Estimates, from a fitted model

# ML-estimated rigidity modulus [GPa]; ML-estimated linear thermal expansion coefficient [×10⁻⁶ K⁻¹]
Ho2Te3 [Ia-3] 23.7 11.8
Al4Si3 44.4 10.0
SeO 10.8 32.3
AlP2Mo5 108 7.9
CoTaO4 99 5.2
Ti3Si0.17Ge0.83C2 133 8.7
SiPd3 59 12.9
HfTi3VCr6Ga 68 9.9